formula; space group; system; functional; remark; result
β-Al0.75In0.5Ga0.75O3/β-Al0.25In0.25Ga1.5O3 on β-In0.5Ga1.5O3(−201); -; -; an ML model of a dielectric-dependent hybrid with spin–orbit coupling; this method failed a lab check; valence band step from β-Al0.25In0.25Ga1.5O3 to β-Al0.75In0.5Ga0.75O3 0.1 eV
AlFe7Ge4Pt4; P21/c, no. 14; -; ML-BEEF-vdW; -; predicted band gap 0.0 eV
Ag5Br2F3; C2/m, no. 12; -; ML-r2SCAN meta-GGA; -; hole effective mass 1.4 m_e
Mg6Sb2N; Fm-3m, no. 225; -; ML-r2SCAN meta-GGA; -; predicted band gap 0.0 eV
a-Sn-Ga-Zn-O (cation ratio Sn:Ga:Zn = 59:23:18); -; -; ML-r2SCAN+rVV10; a learned potential made the glass; density (d) 6.2 g/cm^3
CeThSi4; I-4m2, no. 119; -; ML-r2SCAN meta-GGA; -; predicted band gap 0.0 eV
InGe2Te4; R-3m, no. 166; (0001) slab; ML-r2SCAN+rVV10; -; surface energy per unit area 0.2 J m-2
amorphous germanium-arsenic-tellurium (51 at.% Ge, 32 at.% As and 17 at.% Te); -; -; ML-r2SCAN with HSE06's shift; "a learned potential made the glass; this method failed a lab check"; predicted Eg (Tauc) 0.4 eV
CdS(000-1)/Hf2Cu interface; -; -; ML-r2SCAN with HSE06 band edges; this method failed a lab check; electron Schottky barrier 0.2 eV
HfBi2Mo; Immm, no. 71; (114) slab; ML-r2SCAN meta-GGA; -; vacuum work function 4.2 eV
amorphous Se66Al23B11 oxynitride with 27% N; -; -; ML-r2SCAN with HSE06's shift; "a learned potential made the glass; this method failed a lab check"; predicted Eg (Tauc) 3.7 eV
bilayer Pt2InSe3; -; -; ML-r2SCAN+rVV10; this method failed a lab check; work of separation W_sep 0.54 J m-2
Zn5In2CoPS9; P-1, no. 2; Zn self-interstitial; ML-r2SCAN with HSE06 band edges; further charges may be stable; E(0/-) - E_VBM 1.8 eV
amorphous germanium-arsenic-tellurium-selenium (17 at.% Ge, 48 at.% As, 13 at.% Te and 22 at.% Se); -; -; ML-r2SCAN+D3; a learned potential made the glass; predicted band gap excluding tail states 1.3 eV
double-layer AcTe2Se; -; -; ML-r2SCAN+rVV10; this method failed a lab check; work of separation W_sep 0.36 J m-2
amorphous Se76Ta11Ga9Si4 oxide; -; -; ML-r2SCAN+rVV10; a learned potential made the glass; density (d) 4.5 g/cm^3
HfTiI6; C2/m, no. 12; -; ML-HSE06 hybrid DFT; -; ε∞ 4.9
amorphous Hf-doped Ta2O5 (24 cation % Hf); -; -; ML-r2SCAN+rVV10; a learned potential made the glass; Young's modulus of elasticity 101 GPa
Ba6Nb6In2Te3O30; P-4m2; Na on Ba's site; ML-HSE06 hybrid DFT; further charges may be stable; E(0/-) - E_VBM 0.5 eV
CZrO4; I41md, no. 109; interstitial H; an ML model of the study of a defect (r2SCAN, against HSE06's band edges, with one trapped carrier's self-interaction removed); further charges may be stable; E_form (mid-gap Fermi level, growth conditions favoring the defect) 0.8 eV
LaCu3O6; Pccm, no. 49; -; an ML model of an optimally tuned hybrid with spin-orbit coupling; -; predicted band gap 2.1 eV
TiN(100) on top of LaLuO3(100); -; -; ML-r2SCAN+rVV10 with HSE06 band edges; this method failed a lab check; electron Schottky barrier 2.4 eV
Nd2HfS5; Pnma, no. 62; (001) slab; ML-r2SCAN+rVV10; 4f levels left out; IP 6.4 eV
Zr32N43; P1; -; ML-r2SCAN meta-GGA; -; ΔEf -1.8 eV atom⁻¹